Surrogate-model predictions (not simulated directly)

ML-DFT-r2SCAN run on Fe₀.₇Ta₀.₁₆W₀.₁₄ glass (remark: a learned potential made the glass; the modulus is about 15% above a fully relaxed glass's) finished: elastic modulus (E) = 160 GPa
ML-r2SCAN+rVV10 run on amorphous Zn₀.₃₉Zr₀.₃₄Al₀.₂₇O₁.₄₈ (remark: a learned potential made the glass) finished: elastic modulus (E) = 121 GPa
ML-r2SCAN+rVV10 run on amorphous Hf₀.₅Ta₀.₂₉Sc₀.₁₅Y₀.₀₆O₂.₀₄ (remark: a learned potential made the glass) finished: elastic modulus (E) = 130 GPa
ML-r2SCAN+rVV10 run on amorphous hafnium aluminum oxynitride (Hf₀.₆₈Al₀.₃₂O₀.₈₄₅N₀.₆₆₄) (remark: a learned potential made the glass) finished: elastic modulus (E) = 168 GPa
ML-r2SCAN+rVV10 run on amorphous Si₀.₃Hf₀.₃Sn₀.₂₅Ge₀.₁₅ (remark: a learned potential made the glass) finished: elastic modulus (E) = 87 GPa
ML-r2SCAN+rVV10 run on amorphous Sn₀.₇Ca₀.₁₇Si₀.₁₃O₁.₈₃ (remark: a learned potential made the glass) finished: elastic modulus (E) = 105 GPa
ML-r2SCAN+rVV10 run on amorphous Al₀.₄₄N₀.₃₈H₀.₁₈ (density 2.679 g/cm³) (remark: a learned potential made the glass) finished: elastic modulus (E) = 259 GPa
ML-r2SCAN+rVV10 run on amorphous La71Ba29 oxide (remark: a learned potential made the glass) finished: elastic modulus (E) = 57 GPa
ML-r2SCAN+rVV10 run on amorphous Hf68Y20Si12 oxide (remark: a learned potential made the glass) finished: elastic modulus (E) = 132 GPa
ML-r2SCAN+rVV10 run on amorphous silicon aluminum germanium oxynitride (Si₀.₆₆Al₀.₂Ge₀.₁₄O₀.₈₇₂N₀.₆₈₅) (remark: a learned potential made the glass) finished: elastic modulus (E) = 147 GPa
ML-r2SCAN+rVV10 run on amorphous Hf₀.₄₆Y₀.₃₆B₀.₁Al₀.₀₈O₁.₇₃ (remark: a learned potential made the glass) finished: elastic modulus (E) = 128 GPa
ML-r2SCAN+rVV10 run on amorphous Ge₀.₄₆Al₀.₃₉Si₀.₁₂Ga₀.₀₃O₁.₇₉ (remark: a learned potential made the glass) finished: elastic modulus (E) = 83 GPa
ML-r2SCAN+rVV10 run on amorphous Al₀.₃₈Te₀.₃₄S₀.₁₆Sb₀.₁₂ (remark: a learned potential made the glass) finished: elastic modulus (E) = 36 GPa
ML-r2SCAN+rVV10 run on amorphous Y15In6Se79 (remark: a learned potential made the glass) finished: elastic modulus (E) = 23 GPa
ML-r2SCAN+rVV10 run on amorphous Si-C (17 at.% C, balance Si, density 1.886 g/cm³) (remark: a learned potential made the glass) finished: elastic modulus (E) = 81 GPa
ML-r2SCAN+rVV10 run on amorphous Al₀.₆₁Si₀.₂₁Li₀.₁₄Sr₀.₀₄O₁.₄₅ (remark: a learned potential made the glass) finished: elastic modulus (E) = 108 GPa
ML-r2SCAN+rVV10 run on amorphous Si41Mg30Ta20B9 oxide (remark: a learned potential made the glass) finished: elastic modulus (E) = 82 GPa
ML-DFT-r2SCAN run on Fe₀.₅₈Al₀.₂₉Y₀.₁₃ glass (remark: a learned potential made the glass; the modulus is about 15% above a fully relaxed glass's) finished: elastic modulus (E) = 103 GPa
ML-r2SCAN+rVV10 run on amorphous Hf82Ba14Fe4 oxynitride with 50% N (remark: a learned potential made the glass) finished: elastic modulus (E) = 126 GPa
ML-r2SCAN+rVV10 run on amorphous Se₀.₈₅Ag₀.₁₅ (remark: a learned potential made the glass) finished: elastic modulus (E) = 20 GPa
ML-r2SCAN+rVV10 run on amorphous Si58B30P12 oxide (remark: a learned potential made the glass) finished: elastic modulus (E) = 49 GPa
ML-r2SCAN+rVV10 run on amorphous Ga₀.₅₃Se₀.₃₉Ge₀.₀₈ (remark: a learned potential made the glass) finished: elastic modulus (E) = 59 GPa
ML-r2SCAN+rVV10 run on amorphous W₀.₆₃La₀.₂₂B₀.₁₅O₂.₄₅ (remark: a learned potential made the glass) finished: elastic modulus (E) = 39 GPa
ML-r2SCAN+rVV10 run on amorphous hafnium aluminum oxynitride (Hf₀.₅₃Al₀.₄₇O₀.₂₉₃N₀.₉₈₁) (remark: a learned potential made the glass) finished: elastic modulus (E) = 181 GPa